Approximate values: calculated results with some random noise added.

Result for migration of the Ca_{Zn}–V_{Zn} pair in zinc(II) oxide (q = -2), approximate r2SCAN meta-GGA level, highest TS energy among impurity hops: 0.4 eV.
Our approximate r2SCAN meta-GGA estimate of the highest TS energy among impurity hops for Cu migration by the vacancy mechanism in BeO (P63mc, wurtzite, on Be's site, paired with a vacancy of Be, charge -2, unpaired electrons: 1) is about 1.1 eV.
Q: What is the approximate r2SCAN meta-GGA highest TS energy among impurity hops for migration of the Al_{Ti}–V_{Ti} pair in rutile titania (P4₂/mnm, q = -5) (remark: The guest and the vacancy have formal charges of one sign, so they may repel, and be kept together only by the definition)? A: about 1.8 eV.
Approximate HSE06 hybrid DFT puts the highest TS energy among impurity hops for W migration by the vacancy mechanism in HfO2 (P21/c, monoclinic, on Hf's site, paired with a vacancy of Hf, charge -2) (remark: The r2SCAN search in the smaller supercell gave a path whose top lies 0.2 eV above this path's highest saddle in that same cell) at about 3.37 eV.
Approximate r2SCAN meta-GGA predicts the highest TS energy among impurity hops for migration of the Sc_{Ga}–V_{Ga} pair in β-gallium(III) oxide (C2/m, q = -3) (remark: r2SCAN's barrier changed by -0.47 eV from the smaller supercell to the larger, so it may not be converged in the cell's size) to be about 1.7 eV.
System: migration of the Ni_{Zn}–V_{Zn} pair in zinc-blende ZnS (F-43m, q = -2, unpaired electrons: 2); functional: approximate HSE06 hybrid DFT; highest TS energy among impurity hops: about 0.77 eV.
With exchange and correlation described by approximate r2SCAN meta-GGA, the highest TS energy among impurity hops for migration of the Cr_{Ta}–V_{Ta} pair in WC-type tantalum mononitride (P-6m2) is about 2.8 eV.
The approximate r2SCAN meta-GGA prediction for the highest TS energy among impurity hops of migration of the Mg_{Ga}–V_{Ga} pair in β-gallium(III) oxide (C2/m, q = -4) (remark: The guest and the vacancy have formal charges of one sign, so they may repel, and be kept together only by the definition) is about 1.97 eV.
